Crystal; Symmetry; Method; Estimated lowest direct bandgap [eV]
AgAmMo2O8 (silver americium molybdenum oxide); I-4, No. 82; ML-hybrid DFT (HSE06); 2.75
ordered GaAs0.25P0.75; P3m1, No. 156; ML-hybrid DFT (HSE06); 1.92
Nb8S9Cl16O3; C2; ML-hybrid DFT (HSE06); 2.34
FrKSnF6 (francium potassium tin fluoride); P6_3mc, No. 186; ML-hybrid DFT (HSE06); 7.80
CsAcTiS4; P21/m; ML-r²SCAN+rVV10; 2.73
Al3Tl2GaBi4As2O20; P2_1/m, No. 11; ML-DFT (r2SCAN); 1.91
Ga2S3 (digallium trisulfide); Cc, No. 9; ML-HSE06+D3; 2.99
Ba3Sr2Cu3Sb3Se5S10; P-1, No. 2; ML-r²SCAN+rVV10; 1.23
LiTeF5; Cc; ML-DFT (r2SCAN); 6.01
ZrO(SeO3); P21/m; ML-hybrid DFT (HSE06); 5.24
Fe2RhO4F; Pnnm; ML-r²SCAN+U; 1.26
BaSe (barium monoselenide); Fm-3m, No. 225; ML-DFT (r2SCAN); 2.58
Rb9Ca2GaNF13; I4/mmm; ML-hybrid DFT (HSE06); 2.56
MgMoSn2V3(AsO4)6; P1; ML-hybrid DFT (HSE06); 1.91
Sr3Sc2AmO9 (strontium scandium americium oxide); P-3m1, No. 164; ML-hybrid DFT (HSE06); 1.95
Ca10Al2P6CO27; P1, No. 1; ML-hybrid DFT (HSE06); 5.19